delafossite CuCrO2(1-102)/monoclinic Ga2O3(100), coincidence cell 2 was studied in ML-r2SCAN+rVV10 with HSE06 band edges, where its band offset VBM(CuCrO2) − VBM(Ga2O3) equals 2.45 eV.

Fm-3m BaSe(100) on Pbcn MgNb2O6(100) was studied in ML-r2SCAN+rVV10 with HSE06 band edges, where its band offset VBM(BaSe) − VBM(MgNb2O6) equals 2.73 eV.

Within ML-HSE06+SOC, CdxMg1−xS (x = 0.9375)/In0.5Al0.5As0.375P0.625 (substrate: In0.375Ga0.625As(001)) (remark: this method failed a lab check) is found to have a band offset VBM(Cd0.9375Mg0.0625S) − VBM(In0.5Al0.5As0.375P0.625) of -1.00 eV.

Within ML-r2SCAN+rVV10, RbK2AlP2 (space group Ibam) is found to have a hole effective mass mp* of 1.43 m_e.

Ti6Zn2Sn3PbO18 (space group Immm) was studied in ML-DFT (PBEsol), where its B0 equals 113 GPa.

Na3MnTi2S6 (space group P-1) was studied in ML-HSE06 hybrid DFT, where its predicted E_gap equals 1.24 eV.

ZnCrF5 (space group C2/c) was studied in ML-r2SCAN+U and HSE06, where its optical dielectric constant equals 2.33.

A neutral N vacancy (V_N) in YZr2AlN (space group Cmcm) (N-rich) was studied in ML-r2SCAN meta-GGA, where its formation energy equals 4.67 eV.